Approximate values from a learned model for known or invented materials.

- CoFeSi4 [R-3m]: ML-r2SCAN electron-phonon resistivity at 300 K 11 μΩ-cm
- AlIr2Mg2Si2Zn [P-3m1]: ML-r2SCAN electron-phonon resistivity at 300 K 15 μΩ-cm
- C11Sc2Ti6Zn4 [R-3m]: ML-r2SCAN electron-phonon resistivity at 300 K 33 μΩ-cm
- Ca4Zr3 [P6_3/m]: ML-PBEsol electron-phonon resistivity at 300 K 106 μΩ-cm
- La2NdTe3 [P-62m]: ML-PBEsol with spin–orbit coupling electron-phonon resistivity at 300 K 42 μΩ-cm
- Ag4Ba9Ga4Sc4Y3 [C2/m]: ML-r2SCAN electron-phonon resistivity at 300 K 217 μΩ-cm
- Ba2Ni2Rh [Immm]: ML-PBEsol electron-phonon resistivity at 300 K 43 μΩ-cm
- Cs8LuNa8O48Ta8W7 [R-3m]: ML-r2SCAN electron-phonon resistivity at 300 K 44 μΩ-cm